Machine-learning estimates for real and hypothetical materials (not simulated directly)

ML-HSE06+SOC gives Mg0.125Zn0.875O/In0.125Ga0.875N on ZnO(0001) (remark: this method failed a lab check) a valence band offset (Mg0.125Zn0.875O relative to In0.125Ga0.875N) of -0.16 eV.
ML-r2SCAN+rVV10 with HSE06 band edges predicts that Cmcm YGe(001) on I-42d SiO2(001) (remark: this method failed a lab check) has an electron barrier height of 2.57 eV.
ML-DFT (r2SCAN) gives a-Fe67Bi25B8 (at.%) (remark: a learned potential made the glass) a mass density (ρ) of 8.68 g/cm3.
ML-DFT (r2SCAN) predicts that the (112) surface of Ba5GeN2 (I4/mmm) has a surface energy per unit area of 0.37 J/m².
ML-DFT (r2SCAN) predicts that the (111) surface of TiTlSi2 (P4/mmm) has a surface energy per unit area of 0.36 J/m².
ML-DFT (r2SCAN) predicts that a neutral vacant Se site in Ag7Ga7Al2MgSe18 (I-42d) (Se-rich limit) has a formation enthalpy of 2.30 eV.
ML-r2SCAN+rVV10 with HSE06 band edges predicts that N on Se's site in ScInSe2 (R3m) (remark: further charges may be stable) has a (0/-1) charge transition level above the VBM of 0.01 eV.
an ML model of the study of a defect (r2SCAN+rVV10, against HSE06's band edges, with one trapped carrier's self-interaction removed) predicts that a vacant Rb site in InCd2RbBr6 (C2/c) (remark: further charges may be stable) has a defect formation energy at mid-gap under the most favorable growth conditions of 0.30 eV.
ML-DD-RSH-CAM gives a vacant O site in RaZrP2O8 (C2/m) (remark: further charges may be stable) a (0/-1) charge transition level above the VBM of 7.60 eV.
ML-HSE06+SOC gives the CdTe0.625Se0.375/Al0.4375Ga0.5625As0.0625Sb0.9375 heterojunction on In0.0625Ga0.9375Sb(001) (remark: this method failed a lab check) a conduction band offset (Al0.4375Ga0.5625As0.0625Sb0.9375 relative to CdSe0.375Te0.625) of 0.66 eV.
ML-DFT (r2SCAN) gives a neutral vacant Ir site in IrBa4Se (C2/m) (Ir-rich limit) a formation enthalpy of 0.49 eV.
ML-DFT (r2SCAN) gives the (100) double perovskite MoNiSr2O6 surface (I4/m) an IP of 5.68 eV.
ML-r2SCAN+rVV10 predicts that non-crystalline (Y2O3)0.6(SiO2)0.4 (remark: a learned potential made the glass) has a mass density (ρ) of 4.62 g/cm3.
ML-r2SCAN+rVV10 predicts that BaAg6Te4 (Cm) has an effective hole mass of 0.43 mₑ.
ML-RPBE predicts that the (111) Ga3Si2Pt7 surface (Fmmm) has a DFT-RPBE adsorption energy E_ads of C of 3.31 eV.
ML-r2SCAN with HSE06 band edges gives Nb on Ti's site in Ga4TiO8 (C2/m) (remark: further charges may be stable) a (+1/0) charge transition level above the VBM of 3.48 eV.